Rough figures, taken from calculations and perturbed at random

According to approximate r2SCAN meta-GGA, diffusion of interstitial iron in bulk 2H-WS$_2$ (space group No. 194) (+1 charge state, unpaired electrons: 3) has a migration barrier in the (0 0 1) plane of 0.65 eV.

At the approximate r2SCAN meta-GGA level, diffusion of interstitial indium in monoclinic HfO$_2$ (space group No. 14) (+3 charge state) shows a migration barrier in the ($\bar{1}$ 0 2) plane of 2.04 eV.

At the approximate r2SCAN meta-GGA level, diffusion of interstitial silver in rhombohedral LaAlO$_3$ (space group No. 167) (+2 charge state, unpaired electrons: 1) shows a migration barrier in all three dimensions of 2.13 eV.

According to approximate HSE06 hybrid DFT, diffusion of interstitial indium in α-quartz GeO$_2$ (space group No. 152) (+3 charge state) has a migration barrier height along [0 0 1] of 0.42 eV.

According to approximate r2SCAN meta-GGA, Sb migration by the interstitial mechanism in SiO2 (space group P3221) (α-quartz, charge +3) (remark: The lowest form's or the saddle's largest moves, in the smaller cell and then in HSE06, add up to over 0.8 Å, so HSE06's value is less sure) has a migration barrier height along [0 0 1] of 1.12 eV.

At the approximate r2SCAN meta-GGA level, Mo migration by the interstitial mechanism in Ge (space group Fd-3m) (diamond-cubic, charge +1, unpaired electrons: 1) (remark: The search reached its limit of time before it had tried every likely hop, so a lower path is likelier than usual; The program warned of excitonic_instability at the lowest form or on the highest hop, so an electronic state may not be the lowest; If the spin changes on the way, to 3 unpaired electrons, the barrier in r2SCAN could be as low as 0.68 eV; If the spin changes on the way, to 5 unpaired electrons, the barrier in r2SCAN in the smaller cell could be as low as 0.83 eV) shows a migration barrier in all three dimensions of 0.79 eV.

At the approximate HSE06 hybrid DFT level, diffusion of oxygen-site sulfur via oxygen vacancies in hexagonal La$_2$O$_3$ (space group No. 164) (+2 charge state) shows a migration barrier in the (0 0 1) plane of 1.44 eV.

According to approximate HSE06 hybrid DFT, diffusion of interstitial carbon in rhombohedral LiTaO$_3$ (space group No. 161) (-2 charge state) (remark: The lowest form's or the saddle's largest moves, in the smaller cell and then in HSE06, add up to over 0.8 Å, so HSE06's value is less sure) has a migration barrier in all three dimensions of 1.11 eV.